Surrogate-model predictions

Q: What does ML-predicted hybrid DFT (HSE06) give for a F_O-P_O pair in alpha-quartz SiO2 (remark: shallow levels aren't counted)?
A: The ε(2+/+) − Ev is 1.61 eV.

Q: What does ML-estimated hybrid DFT (HSE06) give for a Cr_i-Fe_i pair in c-Si (remark: shallow levels aren't counted)?
A: The ε(2+/+) − Ev is 0.43 eV.

Q: What does ML-hybrid DFT (HSE06) give for an As_O-O_i pair in monoclinic HfO2 in P21/c, no. 14 (remark: shallow levels aren't counted)?
A: The ε(3+/+) − Ev is 2.46 eV.

Q: What does surrogate hybrid DFT (HSE06) give for Al on Si's site next to Ca on Zr's site in ZrSiO4 in I41/amd (remark: shallow levels aren't counted)?
A: The ε(+/0) − Ev is 0.26 eV.